Estimates, from a fitted model

Columns: ML-estimated Debye temperature [K]; ML-estimated highest phonon frequency [THz]; ML-estimated thermal conductivity [W/(m K)]; ML-estimated formation enthalpy [eV/atom]; ML-estimated melting point [K]
NaAsPt 200, 7.85, 9, -0.51, 1115
Ta2V2.3Si1.7 410, 13.2, 15, -0.51, 2464
Y3Al9Pt2 410, 10.9, 21, -0.77, 1735
CoSiTe3 210, 14.6, 1.8, -0.22, 998
Yb3Mg2Ga2Ge6Au6 200, 7.86, 13, -0.49, 1094
Nb4CoS8 370, 12.7, 3.5, -1.19, 1587
Tb0.98Gd0.02 170, 3.70, 7.2, -0.06, 1562
SrSe0.92Te0.08 250, 4.74, 4.4, -2.30, 2182